Properties predicted by machine learning for materials that may not exist (not calculations)

| Formula | Theory | Remark | Tensile modulus [GPa] |
|---|---|---|---|
| Sn31.1Sc2.7O66.2 glass | ML-r2SCAN+rVV10 | a learned potential made the glass | 130 |